# Values estimated by a neural network for known or invented materials

According to ML-HSE06, NH₄B₃H₈ (Cmcm, #63) has an estimated band gap Eg of 7.30 eV.
At the ML-r²SCAN+rVV10 level, amorphous Te80Ta15Fe5 oxide (remark: a learned potential made the glass) shows a Young's modulus of 52.6 GPa.